Estimates, from a fitted model

For each compound: ML-estimated dielectric constant; ML-estimated hardness [GPa]
Lu3Nd3O12Pr2: 23.3 8
Sr4PrAs3O10: 12.4 4.0
BaMnO6Y2: 19.2 8
Y2O2CN2: 10.4 6.1
F: 2.82 0.52
CCeH2NaS7Sb2: 14.4 1.6
Ba1.92Sr0.08CuHg0.933O4.16: 13.7 3.6
P0.25V1.75O5: 17.2 6.1